Calculated results with some random noise added

## silicon, Ga_Si-F_i complex
approximate HSE06 results
binding energy (positive if they attract) (Ga_Si(-1) + F_i(+1) → Ga_Si–F_i(0)): 1.07 eV

## zinc-blende GaAs, As_Ga-Sn_Ga complex
approximate HSE06 results
complex binding energy, As_Ga(0) + Sn_Ga(+1) + e⁻ → As_Ga–Sn_Ga(0): 0.58 eV

## 4H-SiC [P63mc], nearest-neighbour pair of the Ge_Si substitutional defect and substitutional Mg on the Si site
approximate HSE06 results
binding energy for all-neutral constituents: 0.01 eV

## quartz (SiO2) [P3221], Sn on Si's site next to interstitial H
approximate HSE06 results
neutral binding energy: 1.51 eV

## HfSiO4 [I41/amd], Si_Hf-V_Hf pair
approximate HSE06 results
position of the -1/-2 level above the VBM: 2.32 eV

## wurtzite GaN, Ca_Ga-F_i complex
approximate HSE06 results
remark: Ca_Ga–F_i(+1) can rearrange into a lower defect; Ca_Ga–F_i(0) can rearrange into a lower defect; Ca_Ga–F_i can rearrange into a lower defect
+1/0 level relative to the VBM: 0.71 eV

## β-Si3N4, complex of a vacant Si site and the O-on-N substitution at nearest-neighbour separation
approximate HSE06 results
remark: the host may rearrange around O_N–v_Si(-1); O_N–v_Si can rearrange into a lower defect; v_Si can rearrange into a lower defect
binding energy (positive if they attract) (O_N(+1) + v_Si(-2) → O_N–v_Si(-1)): 3.41 eV

## monoclinic HfO2, Y_Hf-F_i complex
approximate HSE06 results
remark: Y_Hf–F_i(+1) can rearrange into a lower defect; Y_Hf–F_i(+1) is lower with its parts further apart; the host may rearrange around Y_Hf–F_i(+1); a lower state of Y_Hf–F_i(+1) may be missing; Y_Hf–F_i can rearrange into a lower defect; F_i(+1) can rearrange into a lower defect; F_i can rearrange into a lower defect
binding energy of the complex formed via Y_Hf(0) + F_i(+1) → Y_Hf–F_i(+1): 0.83 eV

## HfZrO4 [Pc], C on O's site next to La on Hf's site, an ordered alloy
approximate HSE06 results
remark: the host may rearrange around C_O–La_Hf(+5); C_O–La_Hf(+5) may not be converged; the host may rearrange around C_O(+6); C_O(+6) may not be converged; the host may rearrange around La_Hf(+2)
binding energy (positive if they attract) (Fermi level at the host's own trapped hole's level): 1.15 eV

## corundum (Al2O3), empty O lattice site paired with a single Zn atom replacing Al at nearest-neighbour distance
approximate HSE06 results
+2/+1 level, VBM-referenced: -0.04 eV

## monoclinic ZrO2, Mg in place of one Zr atom paired with Si on the Zr site
approximate HSE06 results
reaction energy gain for Mg_Zr(-2) + Si_Zr(0) → Mg_Zr–Si_Zr(-2): 0.92 eV

## wurtzite AlN, Si on Al's site next to a vacancy of Al
approximate HSE06 results
transition level above valence band (-1/-2): 2.53 eV

## wurtzite BeO [P63mc], substitutional F on the O site paired with one F atom in place of a host O atom at nearest-neighbour distance
approximate HSE06 results
charge-conserving binding energy for F_O(+1) + F_O(+1) → F_O–F_O(+2): -0.53 eV

## h-BN [P63/mmc], nearest-neighbor pair of a V_B vacancy and an O_N substitution
approximate HSE06 results
remark: v_B can rearrange into a lower defect
binding energy (positive if they attract) (between neutral defects): 6.03 eV

## tetragonal GeO2, complex of N at an O site and a H_i interstitial
approximate HSE06 results
transition level above valence band (+1/0): 0.64 eV

## zinc-blende InP, -3 state of In-site Al with an adjacent In vacancy
approximate HSE06 results
migration barrier (in all three dimensions): 2.24 eV

## rutile TiO2, Mg on Ti's site next to a vacancy of O
approximate HSE06 results
remark: sensitive to the host's soft mode
binding energy (positive if they attract) (Mg_Ti(-2) + v_O(+1) → Mg_Ti–v_O(-1)): 0.06 eV

## diamond-cubic Ge, Si on Ge's site next to interstitial F
approximate HSE06 results
transition level above valence band (+1/-1): -0.01 eV

## bulk 2H-MoS2, F_S-Nb_Mo pair
approximate HSE06 results
binding energy of the 0 complex: 1.24 eV

## β-Ga2O3, Fe on the Ga site paired with Li in place of one Ga atom
approximate HSE06 results
reaction energy gain for Fe_Ga(+1) + Li_Ga(+1) → Fe_Ga–Li_Ga(+2): 0.08 eV

## MgO [Fm-3m], +1 state of diffusing In interstitials, rock-salt
approximate HSE06 results
migration energy (in all three dimensions): 0.87 eV

## cubic Y2O3 [Ia-3], complex of a calcium atom occupying an yttrium site and fluorine on the oxygen site
approximate HSE06 results
remark: a level of Ca_Y–F_O(-1) may be missing
defect-pair binding energy for Ca_Y(-1) + F_O(0) → Ca_Y–F_O(-1): 0.09 eV

## wurtzite ZnO, 1NN complex of one Cu atom in place of a host Zn atom with the Li-on-Zn substitution
approximate HSE06 results
thermodynamic charge transition level (0/-1) from the valence band: 1.08 eV

## fcc Cu, Zn_Cu with a neighbouring V_Cu
approximate r2SCAN results
migration barrier (in all three dimensions): 0.93 eV